Estimated by a model fitted to DFT

Calculations on ScB12(100) grown on AuZn(111) with ML-predicted r2SCAN+rVV10 yield a W_sep of 2.1 J/m². Calculations on Ta2N(0001) grown on MoSi2(110) with ML-predicted r2SCAN+rVV10 yield a W_sep of 5.2 J/m². Calculations on NaI(100) grown on NaYS2(10-14) with ML-predicted r2SCAN+rVV10 yield a W_sep of 0.3 J/m². Calculations on NbGa3(101) grown on LiPb(10-11) with ML-predicted r2SCAN+rVV10 yield a W_sep of 1.8 J/m². Calculations on BaNb7O9(001) grown on Nb2C(201) with ML-predicted r2SCAN+rVV10 yield a W_sep of 2.7 J/m². With ML-predicted r2SCAN+rVV10, we obtain for NdZn(100) grown on LaBi(100) a W_sep of 1.5 J/m². With ML-predicted r2SCAN+rVV10, we obtain for YP(100) grown on WSe2(0001) (remark: this method failed a lab check: work of separation) a W_sep of 0.5 J/m². Calculations on V3B2(100) grown on KAs(001) with ML-predicted r2SCAN+rVV10 (remark: this method failed a lab check: work of separation) yield a W_sep of 1.7 J/m². With ML-predicted r2SCAN+rVV10, we obtain for TiIr3(111) grown on As(0001) a W_sep of 2.4 J/m². With ML-predicted r2SCAN+rVV10, we obtain for SrN6(001) grown on MgO(100) a W_sep of 0.5 J/m². With ML-predicted r2SCAN+rVV10, we obtain for ZrS2(0001) grown on Ge(111) a W_sep of 0.6 J/m². With ML-predicted r2SCAN+rVV10, we obtain for Ti6O(0001) grown on MgMoN2(0001) (remark: this method failed a lab check: work of separation) a W_sep of 2.3 J/m². With ML-predicted r2SCAN+rVV10, we obtain for IrO2(100) grown on Nb2GaC(10-10) a W_sep of 3.2 J/m². Calculations on wurtzite CuI(11-20) grown on trigonal GeO2(10-11) with ML-predicted r2SCAN+rVV10 yield a W_sep of 0.3 J/m². Calculations on tetragonal MoO2(001) grown on CaTe(100) with ML-predicted r2SCAN+rVV10 (remark: this method failed a lab check: work of separation) yield a W_sep of 0.8 J/m². Calculations on CoAl(110) grown on AlB2-type YSi2(10-11) with ML-predicted r2SCAN+rVV10 yield a W_sep of 2.7 J/m². With ML-predicted r2SCAN+rVV10, we obtain for FePd(101) grown on MgPd(111) a W_sep of 2.9 J/m². With ML-predicted r2SCAN+rVV10, we obtain for Tl(10-11) grown on YVO4(100) (remark: this method failed a lab check: work of separation) a W_sep of 0.5 J/m². Calculations on Sm(0001) grown on LaAsTe(101) with ML-predicted r2SCAN+rVV10 (remark: this method failed a lab check: work of separation) yield a W_sep of 1.5 J/m². Calculations on Ag2ZnSiO4(010) grown on PtS(101) with ML-predicted r2SCAN+rVV10 yield a W_sep of 1.3 J/m². Calculations on Ca(111) grown on Mo3Si(111) with ML-predicted r2SCAN+rVV10 yield a W_sep of 2.5 J/m². Calculations on I-42d CuInS2(110) on Pnnm InS(100) with ML-predicted r2SCAN+rVV10 yield a W_sep of 0.6 J/m². With ML-predicted r2SCAN+rVV10, we obtain for Pd13Te3(100) grown on AlSb(100) (remark: this method failed a lab check: work of separation) a W_sep of 2.8 J/m². Calculations on YH2(111) grown on Co2Al9(101) with ML-predicted r2SCAN+rVV10 yield a W_sep of 1.9 J/m². Calculations on P4/mmm MnPt(001) on P6/mmm ThNi2(10-11) with ML-predicted r2SCAN+rVV10 yield a W_sep of 3.5 J/m². Calculations on CuAu3(110) grown on cubic CdS(110) with ML-predicted r2SCAN+rVV10 (remark: this method failed a lab check: work of separation) yield a W_sep of 1.3 J/m². With ML-predicted r2SCAN+rVV10, we obtain for ZrNi3(10-10) grown on LuPd(100) a W_sep of 4 J/m². Calculations on Im-3m Mo(110) on I4/mmm Sr2ZnN2(110) with ML-predicted r2SCAN+rVV10 (remark: this method failed a lab check: work of separation) yield a W_sep of 2.4 J/m². Calculations on Pd3Sn(110) grown on RbF(100) with ML-predicted r2SCAN+rVV10 (remark: this method failed a lab check: work of separation) yield a W_sep of 0.6 J/m². Calculations on W(110) deposited on Nb2C(01−12) (anti-CdI2 structure) with ML-predicted r2SCAN+rVV10 (remark: this method has passed no lab check, and failed one on pairs that react) yield a W_sep of 4.2 J/m². With ML-predicted r2SCAN+rVV10, we obtain for Cu(111) deposited on BaO(110) (rock salt structure) (remark: this method failed a lab check: a work of adhesion's change between two substrates) a W_sep of 1.1 J/m². With ML-predicted r2SCAN+rVV10, we obtain for Fm-3m ScSe(100) on Fd-3m HfW2(111) a W_sep of 2.3 J/m².